Machine-learning estimates, not calculations

formula; functional; remark; work of separation [J/m²]
I4/m Hf5Te4(100) on Im-3m Cr(111); surrogate r2SCAN+rVV10; -; 1.8
Re(0001) bonded to C49-type HfSi2(101); surrogate r2SCAN+rVV10; this method has passed no lab check, and failed one on pairs that react; 3.72
Fm-3m Mg2Si(110) on Pbcn AlTaO4(010); surrogate r2SCAN+rVV10; -; 1.25
face-centered cubic Pd(100) deposited on TiSi2(010) (Cmcm); surrogate r2SCAN+rVV10; -; 4.47